About these data: all values are estimated by a machine-learned model of the named method and are neither calculated nor measured. Some random noise has been added.

For a nearest-neighbor Ba_Si–Zr_Si pair in zinc-blende Si0.5Ge0.5 (F-43m, cubic, ordered alloy), ML-predicted DFT-HSE06 gives the pairing energy for neutral pair from neutral constituents (> 0 is attractive) as 1.36 eV.
The binding energy of the complex for neutral pair from neutral constituents (positive if bound) obtained with ML-predicted DFT-HSE06 for the (W_Ge–N_Ge) defect complex in zinc-blende Si0.5Ge0.5 (atomically ordered alloy) is about 1.4 eV.
In ML-predicted DFT-HSE06, the binding energy of the added interstitial associated with interstitial N attached to a complex of one vacancy and two Sb on adjoining lattice sites in diamond-cubic Ge (Fd-3m) (remark: all defects neutral) is 2.79 eV.
Note on Mo on Si's site next to Zr on Si's site in diamond cubic Si (Fd-3m): pair binding energy (isolated defects minus complex) for neutral defects with ML-predicted DFT-HSE06 is 2.2 eV.
The ML-predicted DFT-HSE06 result for the binding energy (positive if they attract) (between neutral defects) of the Au_Si–Mg_Si complex in diamond cubic silicon (Fd-3m, no. 227) is 1.28 eV.
ML-predicted DFT-HSE06 predicts the binding energy Eb (neutral pair from neutral constituents, positive = bound) for Pt on Si's site next to Zn on Si's site in diamond cubic Si (Fd-3m) to be 0.86 eV.
For the attachment energy (one extra neutral interstitial joining a neutral cluster, positive if bound) of the complex formed when interstitial vanadium joins a vacancy with one Ga on neighbouring lattice sites in Ge, ML-predicted DFT-HSE06 yields 3.08 eV.
For reference, the ML-predicted DFT-HSE06 binding energy Eb (> 0 is attractive) for neutral pair from neutral constituents for the Mn(Ge)–Sc(Ge) center in zinc-blende SiGe (No. 216, ordered arrangement of the alloy atoms) is 0.9 eV.
According to ML-predicted DFT-HSE06, the interstitial-to-cluster binding energy for the defect in diamond cubic Si (Fd$\bar{3}$m) made by adding an extra Zn atom between lattice sites to a vacancy whose nearest neighbours include three Be (remark: all defects neutral) equals 3.04 eV.
Turning to the complex formed when a single N interstitial joins a complex of one vacancy and four Zn on adjoining lattice sites in diamond-cubic Ge (Fd-3m), the ML-predicted DFT-HSE06 incremental binding energy (separate cluster and interstitial minus the combined complex, all neutral) amounts to 3.7 eV.
We consider the Fe_i–H_i complex in Ge, for which the ML-predicted DFT-HSE06 binding energy (positive if they attract) (between neutral defects) is 2.3 eV.
Next is Sn on Ge's site next to interstitial Li in zinc-blende SiGe (F-43m, an ordered alloy), where ML-predicted DFT-HSE06 puts the binding energy of the complex for neutral defects (positive = bound) at 0.3 eV.
Applied to Cr on Ge's site next to interstitial Ta in zinc-blende SiGe (F-43m, an ordered alloy), ML-predicted DFT-HSE06 gives the binding energy of the complex (neutral pair from neutral constituents, energy released on pairing) as about 2.4 eV.
If you need the Eb (neutral pair from neutral constituents, energy cost of separating the pair) for a Pt(Ge)-Taᵢ pair in zinc-blende SiGe (F4̄3m, #216, ordered alloy structure), ML-predicted DFT-HSE06 gives 1.2 eV.
The short answer is that the ML-predicted DFT-HSE06 total binding energy (neutral cluster relative to all its separate neutral parts, positive if bound) for a monovacancy with two Ga substituted in its first shell in Si is 2.97 eV.
